Formula & Functional & Remark & ε(0) \\
\hline
S16Sb35Se11Te38 glass & ML-r2SCAN & a learned potential made the glass & 38.3 \\
Mo41Si59 glass (2.895 g/cc) & ML-r2SCAN & a learned potential made the glass & 18.6 \\
W0.59Ta0.31Ba0.1O2.645 glass & ML-r2SCAN & a learned potential made the glass & 12.6 \\
Ge19Te49Y32 glass & ML-r2SCAN & a learned potential made the glass & 21.5 \\
Lu0.64Zr0.26Hf0.1O1.68 glass & ML-r2SCAN & a learned potential made the glass & 17.9 \\
Y0.49Al0.4Si0.11O1.555 glass & ML-r2SCAN & a learned potential made the glass & 12.8 \\
B28Sb34Te38 glass & ML-r2SCAN & a learned potential made the glass & 26.5 \\
amorphous Si53La37Ba10 oxide & ML-r2SCAN & a learned potential made the glass & 12.4 \\
In0.79Zn0.14Ga0.07O1.43 glass & ML-r2SCAN & a learned potential made the glass & 15.5 \\
Te0.68Zr0.32O2 glass & ML-r2SCAN & a learned potential made the glass & 18.7 \\
B0.53Si0.26Ta0.21O1.84 glass & ML-r2SCAN & a learned potential made the glass & 5.87 \\
Zn0.4Si0.32W0.21Sn0.07O1.81 glass & ML-r2SCAN & a learned potential made the glass & 8.8 \\
Ge0.62Sr0.38O1.62 glass & ML-r2SCAN & a learned potential made the glass & 10.0 \\
amorphous Hf58Ta42 oxide & ML-r2SCAN & a learned potential made the glass & 18.8 \\
amorphous Zn51Sn30Sb19 oxide & ML-r2SCAN & a learned potential made the glass & 14.5 \\
Ge31S42Se24Te3 glass & ML-r2SCAN & a learned potential made the glass & 6.77 \\